Surrogate-model predictions

With ML-estimated HSE06 hybrid DFT, we obtain for Ca on Ga's site next to a vacancy of Ga in β-Ga2O3 in C2/m a binding energy (positive if they attract) (Ca_Ga(-1) + v_Ga(0) → Ca_Ga–v_Ga(-1)) of 0.73 eV.

Calculations on a defect pair of a tantalum substitutional on hafnium and an interstitial nitrogen atom in ferroelectric orthorhombic hafnium oxide with ML-HSE06 hybrid DFT yield a binding energy (positive if they attract) (Ta_Hf(+1) + N_i(+3) → Ta_Hf–N_i(+4)) of 0.03 eV.